Values estimated by a neural network for possibly hypothetical materials.

We ran ML-DFT (r2SCAN) on Ac2MgAsH2AuS (P3m1) and found that its static relative permittivity is 20.9.
When La3SbO6 (111) (Ia-3) is calculated with ML-DFT (r2SCAN), the IP is 4.30 eV.
We ran ML-r2SCAN+rVV10 on amorphous Sn-Ga-In-O (cation ratio Sn:Ga:In = 68:16:16) (remark: a learned potential made the glass) and found that its density (d) is 6.49 g/cm^3.
We ran ML-DFT (r2SCAN) on Cu2Sn3O8 (P63mc) and found that its static relative permittivity is 11.8.
When NaPaBr6 (C2/m) is calculated with ML-PBEsol+U (remark: without LO-TO splitting), the highest phonon wavenumber at q = 0 (without LO–TO splitting) is 225 cm^-1.
We ran ML-DFT (r2SCAN) on a single Al ↔ In site swap in ordered In0.5Al0.5P (I-42d) (charge: 0) and found that its close anti-site pair energy is 0.17 eV.
When TiMoGe (Pmmn) is calculated with ML-DFT (r2SCAN), the ħω_p is 3.27 eV.
We ran ML-DFT (r2SCAN) on the (100) surface of KNdPdO3 (C2/m) (from the bulk band edges) (remark: 4f levels left out) and found that its IP is 2.83 eV.
When barium-site strontium (Sr(Ba)) in BaTaF7 (Pa-3) is calculated with ML-r2SCAN with HSE06 band edges (remark: further charges may be stable), the E(+/0) - E_VBM is 1.76 eV.
We ran ML-DFT-PBEsol on BAlO3 (Pnma) and found that its B0 is 203 GPa.
We ran ML-DFT (r2SCAN) on amorphous Fe–Ni–B (53 at.% Fe, 29 at.% Ni and 18 at.% B) (remark: a learned potential made the glass) and found that its density (d) is 7.74 g/cm^3.
We ran ML-r2SCAN+rVV10 with HSE06 band edges on a Fddd Sc2Se3 (001)/Fddd SrN6 (001) junction and found that its VBO (Sc2Se3 relative to SrN6) is 2.38 eV.
When a Fm-3m AgCl (100)/I-42d AgAlS2 (101) junction, coincidence cell 2 is calculated with ML-r2SCAN+rVV10 with HSE06 band edges, the VBO (AgCl relative to AgAlS2) is -0.24 eV.
When NiHfTi12O28 (C2/m) is calculated with ML-G0W0 with spin-orbit coupling, the predicted VBM–CBM gap is 2.14 eV.
When Sc as a dilute alloying solute in In (P6_3/mmc) is calculated with ML-DFT (r2SCAN), the solution energy relative to the elemental solute is -0.73 eV.
When Cs4BeSb2 (R-3m) is calculated with ML-r2SCAN+rVV10, the predicted VBM–CBM gap is 1.35 eV.
We ran ML-r2SCAN+rVV10 with HSE06 band edges on a Na (110) coating on SnO2 (110) (rutile structure) and found that its n-type barrier height is -0.67 eV.
When Sc2PtAuSiSb (R3m) is calculated with ML-DFT (r2SCAN), the ΔHf is -1.05 eV atom⁻¹.
When AgScO2 (I4_1/amd) is calculated with ML-DFT (r2SCAN), the B0 is 141 GPa.
We ran ML-DFT (r2SCAN) on SnTeP2 (Ima2) and found that its ΔHf is 0.06 eV atom⁻¹.
When amorphous Si63Fe23Y14 oxide is calculated with ML-r2SCAN with HSE06's shift (remark: a learned potential made the glass; this method failed a lab check), the predicted Tauc optical gap is 4.80 eV.
We ran ML-DFT (r2SCAN) on the (101) surface of Cs2MnZrS5 (I4mm) (from the bulk band edges) and found that its IP is 4.75 eV.
When a hydrogen interstitial (H(i)) in InAs (P6_3mc) (growth conditions most conducive to defect formation) is calculated with ML-r2SCAN+rVV10 with HSE06 band edges (remark: further charges may be stable), the formation energy with the Fermi level at midgap is 1.56 eV.
When MgAg2In (Amm2) is calculated with ML-DFT (r2SCAN), the electron-phonon resistivity at 300 K is 7.8 μΩ-cm.
We ran ML-r2SCAN with HSE06 band edges on lead-site aluminum (Al(Pb)) in Ca2Pb (Pnma) (growth conditions most conducive to defect formation) (remark: further charges may be stable) and found that its formation energy with the Fermi level at midgap is 0.12 eV.
When Tl2Ga2WO7 (Cccm) is calculated with ML-hybrid DFT (HSE06), the predicted VBM–CBM gap is 4.44 eV.
We ran an ML model of a dielectric-dependent hybrid+SOC on the β-(Al0.125Ga0.875)2O3/β-In2O3 heterojunction, (010) orientation, at the in-plane lattice constant of β-Ga2O3 (remark: this method failed a lab check) and found that its VBO (β-Al0.25Ga1.75O3 relative to β-In2O3) is -0.15 eV.
When amorphous HfBSiOx (Hf:B:Si = 63:26:11) is calculated with ML-r2SCAN+rVV10 (remark: a learned potential made the glass), the density (d) is 7.02 g/cm^3.
When Mg6Pd2Au (P-3m1) is calculated with ML-DFT (r2SCAN), the electron-phonon resistivity at 300 K is 7.6 μΩ-cm.
We ran ML-hybrid DFT (HSE06) on InGa2SnO6 (Pnnm) and found that its predicted VBM–CBM gap is 0.80 eV.
When the β-(Al0.25Ga0.75)2O3/β-Al1.25In0.5Ga0.25O3 heterojunction, (001) orientation, at the in-plane lattice constant of β-Al1.5In0.25Ga0.25O3 is calculated with an ML model of a dielectric-dependent hybrid+SOC (remark: this method failed a lab check), the CBO (β-Al1.25In0.5Ga0.25O3 relative to β-Al0.5Ga1.5O3) is 0.00 eV.
We ran ML-r2SCAN+rVV10 on NbSn4Cl6F12 (P-1) (remark: without LO-TO splitting) and found that its highest phonon wavenumber at q = 0 (without LO–TO splitting) is 621 cm^-1.